Predictions of a model fitted to DFT (not calculations)

Calculations on the interface of InAs with In₀.₈₁₂₅Al₀.₁₈₇₅As₀.₈₇₅P₀.₁₂₅ grown on InP(110) with ML-HSE06 + spin-orbit coupling (remark: this method failed a lab check) yield a hole barrier from the first layer into the second of 0.2 eV.

Calculations on the interface of In₀.₅Ga₀.₅As₀.₉₃₇₅Sb₀.₀₆₂₅ with Zn₀.₄₃₇₅Cd₀.₁₈₇₅Mg₀.₃₇₅S₀.₃₇₅Se₀.₆₂₅ grown on InP(001) with ML-HSE06 + spin-orbit coupling (remark: this method failed a lab check) yield a hole barrier from the first layer into the second of 1.4 eV.

Calculations on the interface of In₀.₆₂₅Al₀.₃₇₅As₀.₃₁₂₅Sb₀.₆₈₇₅ with InPSb (Sb fraction 0.5625) grown on InP₀.₈₁₂₅Sb₀.₁₈₇₅(110) with ML-HSE06 + spin-orbit coupling (remark: this method failed a lab check) yield a hole barrier from the first layer into the second of 0.0 eV.

With ML-HSE06 + spin-orbit coupling, we obtain for the interface of ZnMgSe (Zn fraction 0.4375) with InGaAs (In fraction 0.4375) grown on InP(110) (remark: this method failed a lab check) a hole barrier from the first layer into the second of -1.5 eV.

With ML-HSE06 + spin-orbit coupling, we obtain for the interface of In₀.₅Ga₀.₅As₀.₃₁₂₅Sb₀.₆₈₇₅ with AlGaSb (Al fraction 0.125) grown on GaSb(001) (remark: this method failed a lab check) a hole barrier from the first layer into the second of 0.0 eV.

With ML-HSE06 + spin-orbit coupling, we obtain for Zn0.0625Mg0.9375S/GaAs0.4375P0.5625 on InP(001) (remark: this method failed a lab check) a hole barrier from the first layer into the second of -2.1 eV.

Calculations on the interface of GaAs with In₀.₇₅Al₀.₂₅As₀.₅Sb₀.₅ grown on GaSb(001) with ML-HSE06 + spin-orbit coupling (remark: this method failed a lab check) yield a hole barrier from the first layer into the second of 0.0 eV.

Calculations on the interface of InGaAs (In fraction 0.4375) with Zn₀.₆₈₇₅Mg₀.₃₁₂₅S₀.₆₂₅Te₀.₃₇₅ grown on Ge(110) with ML-HSE06 + spin-orbit coupling (remark: this method failed a lab check) yield a hole barrier from the first layer into the second of 0.8 eV.

Calculations on the interface of AlGaAs (Al fraction 0.25) with ZnCdS (Zn fraction 0.6875) grown on Ge(110) with ML-HSE06 + spin-orbit coupling (remark: this method failed a lab check) yield a hole barrier from the first layer into the second of 1.4 eV.

Calculations on AlAs0.875P0.125/In0.0625Al0.875Ga0.0625As0.8125Sb0.1875 on GaAs(001) with ML-HSE06 + spin-orbit coupling (remark: this method failed a lab check) yield a hole barrier from the first layer into the second of -0.5 eV.

With ML-HSE06 + spin-orbit coupling, we obtain for the interface of Hg₀.₄₃₇₅Zn₀.₄₃₇₅Cd₀.₁₂₅Te with CdSTe (Te fraction 0.625) grown on CdTe(110) (remark: this method failed a lab check) a hole barrier from the first layer into the second of 0.4 eV.

Calculations on the interface of AlAsP (P fraction 0.875) with Ge grown on GaAs(110) with ML-HSE06 + spin-orbit coupling (remark: this method failed a lab check) yield a hole barrier from the first layer into the second of -1.5 eV.

With ML-HSE06 + spin-orbit coupling, we obtain for the interface of AlAs with Al₀.₉₃₇₅Ga₀.₀₆₂₅As₀.₈₇₅P₀.₁₂₅ grown on GaAs(001) (remark: this method failed a lab check) a hole barrier from the first layer into the second of 0.0 eV.

With ML-HSE06 + spin-orbit coupling, we obtain for the interface of AlP with AlGaP (Al fraction 0.0625) grown on GaAs(001) (remark: this method failed a lab check) a hole barrier from the first layer into the second of -0.6 eV.

Calculations on the interface of AlSb with AlAsSb (Sb fraction 0.8125) grown on CdTe(001) with ML-HSE06 + spin-orbit coupling (remark: this method failed a lab check) yield a hole barrier from the first layer into the second of 0.0 eV.

With ML-HSE06 + spin-orbit coupling, we obtain for InP0.6875Sb0.3125/Zn0.5625Mg0.4375Se0.3125Te0.6875 on AlP0.125Sb0.875(001) (remark: this method failed a lab check) a hole barrier from the first layer into the second of 0.7 eV.

With ML-HSE06 + spin-orbit coupling, we obtain for the interface of AlGaAs (Al fraction 0.5) with MgSe grown on Ge(110) (remark: this method failed a lab check) a hole barrier from the first layer into the second of 1.7 eV.

Calculations on the interface of AlGaSb (Al fraction 0.25) with InGaAs (In fraction 0.625) grown on GaSb(110) with ML-HSE06 + spin-orbit coupling (remark: this method failed a lab check) yield a hole barrier from the first layer into the second of 0.4 eV.

Calculations on the interface of InAsP (P fraction 0.9375) with InAsP (P fraction 0.375) grown on InAs(001) with ML-HSE06 + spin-orbit coupling (remark: this method failed a lab check) yield a hole barrier from the first layer into the second of -0.1 eV.

With ML-HSE06 + spin-orbit coupling, we obtain for the interface of CdMgSe (Cd fraction 0.125) with Al₀.₈₁₂₅Ga₀.₁₈₇₅As₀.₁₈₇₅Sb₀.₈₁₂₅ grown on InAs(001) (remark: this method failed a lab check) a hole barrier from the first layer into the second of -1.9 eV.

Calculations on the interface of InGaN (In fraction 0.25) with In₀.₀₆₂₅Al₀.₁₈₇₅Ga₀.₇₅N grown on GaN(10−10) with ML-HSE06 + spin-orbit coupling (remark: this method failed a lab check) yield a hole barrier from the first layer into the second of 0.3 eV.

Calculations on In0.5Al0.5As0.9375P0.0625/In0.625Al0.375As0.8125P0.1875 on GaAs0.875Sb0.125(001) with ML-HSE06 + spin-orbit coupling (remark: this method failed a lab check) yield a hole barrier from the first layer into the second of -0.1 eV.

Calculations on the interface of SiGe (Ge fraction 0.46875) with In₀.₁₈₇₅Al₀.₃₁₂₅Ga₀.₅P grown on Si₀.₂₅Ge₀.₇₅(001) with ML-HSE06 + spin-orbit coupling (remark: this method failed a lab check) yield a hole barrier from the first layer into the second of 0.7 eV.

With ML-HSE06 + spin-orbit coupling, we obtain for the interface of AlGaP (Al fraction 0.125) with Al₀.₁₈₇₅Ga₀.₈₁₂₅As₀.₁₈₇₅P₀.₈₁₂₅ grown on GaP(110) (remark: this method failed a lab check) a hole barrier from the first layer into the second of -0.1 eV.

With ML-HSE06 + spin-orbit coupling, we obtain for In0.375Ga0.625As0.3125Sb0.6875/ZnSe0.4375Te0.5625 on GaSb(110) (remark: this method failed a lab check) a hole barrier from the first layer into the second of 0.8 eV.

With ML-HSE06 + spin-orbit coupling, we obtain for the interface of InGaAs (In fraction 0.375) with Al₀.₇₅Ga₀.₂₅As₀.₅Sb₀.₅ grown on InP(001) (remark: this method failed a lab check) a hole barrier from the first layer into the second of 0.0 eV.

With ML-HSE06 + spin-orbit coupling, we obtain for the interface of ZnCdSe (Zn fraction 0.3125) with InAsP (P fraction 0.75) grown on InP(001) (remark: this method failed a lab check) a hole barrier from the first layer into the second of -0.5 eV.

With ML-HSE06 + spin-orbit coupling, we obtain for the interface of In₀.₂₅Ga₀.₇₅As₀.₂₅P₀.₇₅ with ZnMgSe (Zn fraction 0.1875) grown on GaP(001) (remark: this method failed a lab check) a hole barrier from the first layer into the second of 1.2 eV.

With ML-HSE06 + spin-orbit coupling, we obtain for the interface of Hg₀.₆₈₇₅Zn₀.₁₈₇₅Cd₀.₁₂₅S₀.₀₆₂₅Te₀.₉₃₇₅ with Al₀.₆₈₇₅Ga₀.₃₁₂₅As₀.₆₂₅Sb₀.₃₇₅ grown on Zn₀.₁₂₅Cd₀.₈₇₅Te(001) (remark: this method failed a lab check) a hole barrier from the first layer into the second of -0.1 eV.

With ML-HSE06 + spin-orbit coupling, we obtain for Ge/In0.25Ga0.75As0.875Sb0.125 on InP(001) (remark: this method failed a lab check) a hole barrier from the first layer into the second of 0.5 eV.

Calculations on the interface of ZnCdTe (Zn fraction 0.25) with MgSeTe (Te fraction 0.75) grown on CdTe(001) with ML-HSE06 + spin-orbit coupling (remark: this method failed a lab check) yield a hole barrier from the first layer into the second of 0.7 eV.

With ML-HSE06 + spin-orbit coupling, we obtain for Al0.4375Ga0.5625As/Ge on GaAs(001) (remark: this method failed a lab check) a hole barrier from the first layer into the second of -0.9 eV.